Na3Tb8TaSe6O12 (Amm2) by ML-r²SCAN -> ε(0) 18.2
calcium molybdate (C2/m) by ML-r²SCAN -> predicted band gap 4.43 eV
Y5Ru4Cu (P4/mmm) by ML-r²SCAN -> ρ(300 K) 10.8 uOhm cm
CoIn3Al5 (I4mm) by ML-r²SCAN -> ρ(300 K) 24.9 uOhm cm
ordered BiTe0.5Se2.5 (Cmcm), (131) surface by ML-r²SCAN -> surface energy per unit area 0.14 J m-2
ordered In0.125Al0.875As (F-43m) by ML-r²SCAN -> isotropic average of the lattice thermal conductivity tensor at 300 K without isotopic disorder (phonon Boltzmann equation, r2SCAN meta-GGA) 38 W m-1 K-1
a-SiO2/a-HfO2 (oxide layer: 75% Ta + 25% Rb) by ML-r²SCAN (remark: a learned potential made the glass; this method failed a lab check; the HfO2 is largely crystalline) -> threshold-voltage change (ΔV_TH) -0.809 V
Rb2NaRhBr6 (P-3m1), (0001) surface by ML-r2SCAN+rVV10 -> surface energy per unit area 0.17 J m-2